Throughout this document, values are a machine-learned model's estimates of what the named functional would produce, not calculations or measurements. Some random noise has been added.

For the Sb_Si substitutional defect at the buried interface of Zr5Ge3-covered Si(111) (remark: an idealized interface), ML-predicted DFT-r2SCAN gives the segregation energy (best interface site versus semiconductor bulk, negative values favour pile-up) as about -0.93 eV.
Property: binding energy (isolated defects minus complex) for neutral pair from neutral constituents; system: a nearest-neighbor $\mathrm{As_{Si}}$–$\mathrm{Re_{Si}}$ pair in zinc-blende SiGe (an ordered alloy); ML-predicted DFT-HSE06 value: 1.2 eV.
As for a layer of Pb(001) on a substrate of TaN(110) (rock salt structure) with 10.1 B atoms per square nanometre sandwiched between them (remark: this method has passed no lab check, and failed one on pairs that react), the work of separation with ML-predicted r2SCAN+rVV10 comes out at 1.37 J/m².
Property: energy of segregation (dopant at the optimal interface site minus dopant in the semiconductor); system: a single S interstitial at the junction of amorphous Si0.6Ca0.4O1.16N0.29 and SiGe(001) (remark: an idealized interface; a learned potential made the glass); ML-predicted DFT-r2SCAN value: -0.7 eV.
The ML-predicted r2SCAN+rVV10 result for the relaxed film-substrate work of separation of the TiN(001)/HfC(001) (rock salt structure) boundary decorated with 1.2e15 atoms/cm² of B (remark: this method has passed no lab check, and failed one on pairs that react) is about 2.1 J/m².
The ML-predicted DFT-HSE06 functional places the association energy for neutral defects (energy cost of separating the pair) for a complex of N incorporated on the Sb sublattice and Pd at an interstitial site (N$_{Sb}$–Pd$_{i}$) in GaSb at about 1.45 eV.
Applied to the Nb–Se complex (Nb_Mg–Se_O) in MgO, ML-predicted DFT-HSE06 gives the E_bind (neutral pair from neutral constituents, positive = bound) as about 0.03 eV.
The work of separation obtained with ML-predicted DFT-r2SCAN for CuAu(101) on Ta2C(01-11) (anti-CdI2 structure) with Cl at a dose of 9.6e14 cm^-2 where the two meet (remark: not checked against measurements) is 0.2 J/m².
Applied to the Os(0001)/PbF2(110) (fluorite structure) boundary decorated with an amount of C equivalent to 1/3 ML (remark: this method failed a lab check: a work of adhesion's change between two substrates), ML-predicted r2SCAN+rVV10 gives the interfacial work of separation as 0.47 J/m².
The ML-predicted DFT-HSE06 data give the pairing energy for neutral defects (energy released on pairing) for Ru(i)-F(N) in gallium nitride as about 1.62 eV.
The ML-predicted DFT-HSE06 number for the binding energy (positive if they attract) (between neutral defects) of a substitutional bromine impurity at the oxygen site complexed with a substitutional chlorine impurity at the oxygen site (Br$_{\mathrm{O}}$–Cl$_{\mathrm{O}}$) in hexagonal La$_2$O$_3$ (P$\bar{3}$m1, #164) is -0.77 eV.
Method: ML-predicted DFT-HSE06; property: E_bind (positive = bound) for neutral pair from neutral constituents; structure: a Se–Ta defect pair (Se_O–Taᵢ) in hafnon (hafnium silicate); value: 0.29 eV.
